Machine-learning estimates, not calculations

[ML-predicted hybrid DFT (HSE06)] m-HfO2, defect pair of Hf-site W and Ni at an interstitial site (remark: shallow levels aren't counted): (1+/2+) thermodynamic transition level above the valence band edge = 2.97 eV
[ML-hybrid DFT (HSE06)] α-Al2O3 (R-3c), Mg on Al's site next to interstitial F (remark: shallow levels aren't counted): (0/1+) thermodynamic transition level above the valence band edge = 0.36 eV
[ML-estimated hybrid DFT (HSE06)] GaAs, defect pair of an As antisite on the Ga site and Ga-site Sc (remark: shallow levels aren't counted): (0/1+) thermodynamic transition level above the valence band edge = 0.79 eV
[estimated hybrid DFT (HSE06)] monoclinic ZrO2 (P21/c), Te on O's site next to W on Zr's site (remark: shallow levels aren't counted): (4+/6+) thermodynamic transition level above the valence band edge = 0.79 eV
[ML-hybrid DFT (HSE06)] 4H-SiC (P6_3mc, #186), defect pair of a C vacancy defect and F at an interstitial site (remark: shallow levels aren't counted): (1−/0) thermodynamic transition level above the valence band edge = 2.34 eV